film of R$\bar{3}$m Y$_{2}$C(0001) on I$\bar{4}$3m Li$_{3}$NbO$_{4}$(110)
functional: ML-r²SCAN+rVV10
remark: this method failed a lab check
work of separation: 1.4 J/m²

I4/mmm In(101) on Pmn21 Cu3AsS4(010)
functional: ML-r²SCAN+rVV10
remark: this method failed a lab check
work of separation: 0.8 J/m²

film of Im$\bar{3}$m Ta(110) on Im$\bar{3}$m Ra(110)
functional: ML-r²SCAN+rVV10
remark: this method failed a lab check
work of separation: 1.7 J/m²

film of P6$_{3}$/m AcCl$_{3}$(10$\bar{1}$0) on Ia$\bar{3}$ In$_{2}$O$_{3}$(110)
functional: ML-r²SCAN+rVV10
remark: this method failed a lab check
work of separation: 0.8 J/m²

film of P6$_{3}$/mmc CuAlO$_{2}$(10$\bar{1}$0) on Fd$\bar{3}$m Si(110), fit 2
functional: ML-r²SCAN+rVV10
remark: this method failed a lab check
work of separation: 1.2 J/m²

film of P6$_{3}$/mmc Re(10$\bar{1}$0) on Pnma SrCO$_{3}$(101)
functional: ML-r²SCAN+rVV10
remark: this method failed a lab check
work of separation: 0.9 J/m²

film of Pm$\bar{3}$m NdCd(100) on Fm$\bar{3}$m HoN(100)
functional: ML-r²SCAN+rVV10
remark: this method failed a lab check
work of separation: 1.5 J/m²

film of Fm$\bar{3}$m KI(110) on P$\bar{4}$m2 InGaAs$_{2}$(100) [zincblende (110)]
functional: ML-r²SCAN+rVV10
remark: this method failed a lab check
work of separation: 0.3 J/m²

film of I4/m Ta$_{4}$N$_{5}$(100) on R$\bar{3}$c Al$_{2}$O$_{3}$(01$\bar{1}$2), fit 2
functional: ML-r²SCAN+rVV10
remark: this method failed a lab check
work of separation: 1.7 J/m²

film of P$\bar{4}$m2 InGaSb$_{2}$(100) [zincblende (110)] on I$\bar{4}$2d AgAlS$_{2}$(110)
functional: ML-r²SCAN+rVV10
remark: this method failed a lab check
work of separation: 0.5 J/m²

Fm-3m SrCl2(110) on P63/mmc WS2(0001)
functional: ML-r²SCAN+rVV10
remark: this method failed a lab check
work of separation: 0.2 J/m²

film of P6$_{3}$/mmc RhTe(10$\bar{1}$0) on Fd$\bar{3}$m Ge(111)
functional: ML-r²SCAN+rVV10
remark: this method failed a lab check
work of separation: 1.5 J/m²

Pnma NiSi(001) on Cmcm AgCuS(100)
functional: ML-r²SCAN+rVV10
remark: this method failed a lab check
work of separation: 1.7 J/m²

film of P$\bar{3}$m1 MgI$_{2}$(0001) on P4$_{3}$2$_{1}$2 Cu$_{2}$S(102)
functional: ML-r²SCAN+rVV10
remark: this method failed a lab check
work of separation: 0.3 J/m²

film of Fd$\bar{3}$m YPt$_{2}$(110) on F$\bar{4}$3m ZnTe(110)
functional: ML-r²SCAN+rVV10
remark: this method failed a lab check
work of separation: 1.6 J/m²

film of R$\bar{3}$m RbLuSe$_{2}$(0001) on P4/mmm FePd(101)
functional: ML-r²SCAN+rVV10
remark: this method failed a lab check
work of separation: 0.4 J/m²

Immm CsO(011) on I-42m Zr3GeO8(101), fit 2
functional: ML-r²SCAN+rVV10
remark: this method failed a lab check
work of separation: 0.9 J/m²

Pm-3m CoGa(110) on Fm-3m TiN(100)
functional: ML-r²SCAN+rVV10
remark: this method failed a lab check
work of separation: 1.7 J/m²

film of Im$\bar{3}$m Mo(110) on F$\bar{4}$3m AgI(110)
functional: ML-r²SCAN+rVV10
remark: this method failed a lab check
work of separation: 1.6 J/m²

Fm-3m CrN(100) on Pnma IrGe(001)
functional: ML-r²SCAN+rVV10
remark: this method failed a lab check
work of separation: 1.9 J/m²

film of Pmc2$_{1}$ AlInN$_{2}$(100) [wurtzite (11-20)] on P$\bar{4}$2$_{1}$m BaSe$_{3}$(001), fit 2
functional: ML-r²SCAN+rVV10
remark: this method failed a lab check
work of separation: 1.0 J/m²

P4/nmm PrOBr(001) on Im-3 IrP3(100)
functional: ML-r²SCAN+rVV10
remark: this method failed a lab check
work of separation: 0.2 J/m²

I4/mcm W2B(211) on Pnna GeAsSe(001)
functional: ML-r²SCAN+rVV10
remark: this method failed a lab check
work of separation: 1.7 J/m²

film of Pnma YAlO$_{3}$(110) on Cmc2$_{1}$ Ag$_{5}$SbS$_{4}$(110)
functional: ML-r²SCAN+rVV10
remark: this method failed a lab check
work of separation: 0.8 J/m²